Approximate values: calculated results with some random noise added.

Entry for La on Hf's site next to N on O's site in monoclinic HfO2 (P21/c): approximate hybrid DFT (HSE06) metastable (2-/-) charge transition level below the CBM = about 3.78 eV.
Using approximate hybrid DFT (HSE06), we find that the binding energy Eb (positive = bound) for neutral defects for a Cl–O defect pair (Cl_{O}–O_{i}) in monoclinic ZrO2 (remark: Cl_O–O_i(0) has rearranged away from the named sites) is about 2.93 eV.
Q: What is the approximate HSE06 with spin–orbit coupling CBM of Al0.1875Ga0.8125As relative to In0.1875Ga0.8125As0.625P0.375 for the In0.1875Ga0.8125As0.625P0.375/AlxGa1−xAs (x = 0.1875) heterojunction grown on GaAs(001)? A: 0.0 eV.
Note on a TiSi2(010) (Fddd)/C40 TaGe2(0001) stack: ideal work of separation with approximate r2SCAN+rVV10 is about 3.85 J m⁻².
Question: For Zn_{i} diffusion in tetragonal GeO2 (P42/mnm, rutile, doubly positive), what is the upper bound to the energy barrier for migration in three dimensions in approximate DFT (r2SCAN)? Answer: about 2.78 eV.
Estimated CBM of GaSb relative to AlSb for the AlSb/GaSb heterojunction grown on GaSb(001) (approximate HSE06 with spin–orbit coupling): about -0.34 eV.
Approximate PBE0 (0/+) charge transition level above the VBM for a W–H defect pair (W_{Hf}–H_{i}) in monoclinic ordered Hf0.5Zr0.5O2 (Pc, atomically ordered alloy): 4.10 eV.
Going by approximate hybrid DFT (HSE06), the binding energy Eb (positive = bound) for (Cd_{In}–N_{P})^{-} from Cd_{In}^{-} + N_{P}^{0} for a Cd–N defect pair (Cd_{In}–N_{P}) in InP should be about -0.01 eV.
Within approximate dielectric-dependent hybrid with spin–orbit coupling, the VBM of PbTiO3 relative to Ba0.5Sr0.5TiO3 for the PbTiO3/BaxSr1−xTiO3 (x = 0.5) heterojunction grown on NdGaO3(001) comes to 1.02 eV.
In this work, the (2-/0) charge transition level above the VBM for a N–Y defect pair (N_{O}–Y_{Hf}) in ferroelectric orthorhombic HfO2 at the approximate DFT (r2SCAN) level is 1.1 eV.
In this work, the VBM of HfO2 relative to ZnSe for tetragonal HfO2(001) on top of cubic ZnSe(100) at the approximate r2SCAN+rVV10 with HSE06 band edges level is about -3.69 eV.
